Estimates, from a fitted model

For each compound: ML-estimated band gap [eV]; ML-estimated α_L [10⁻⁶/K]
Cr0.95V0.05I2 | 2.38 22.1
Cs1.58Ag0.42CdSnSe4 | 1.85 20.0
KTaN3 | 2.11 17.7
KFeBO3 | 2.98 14.2
LiAlS2 | 4.84 9.0
Ga1.65Ag0.2S2.8 | 2.87 8.5
Li0.92Cu0.08InS2 | 2.62 12.1
Zr0.603P0.067Se2 | 1.15 13.2
PrO6 | 2.18 23.4
Pb0.92Zn0.08PSe3 (P2_1/c, monoclinic) | 1.83 16.7
Ba0.8Sr1.2GeO2Se2 | 3.10 13.8
Cs2K0.01Na0.99ScI6 | 3.01 34.8
Sr2EuRh0.4Ir0.6O6 | 1.13 8.9
Bi1.75Sb0.25Se3 | 0.58 15.7
Li0.2Ag0.8InSe2 (Pna2_1, orthorhombic) | 1.43 8.0
KTiI3 | 1.75 29.0
Cs2Sn0.9In0.1I5.95 | 1.21 38.4
ScMnSe3 | 1.00 12.6
Cs2.7Na0.3Zn2SbO6 | 3.82 18.5
Sb0.8In0.2SeI | 1.59 23.4
CuPbSF | 1.84 18.3
K0.15Na0.35GePb1.75S4 | 2.09 17.0
CsCaC3F5 | 5.15 24.6
Fe0.9Ru0.1AsS | 0.20 9.7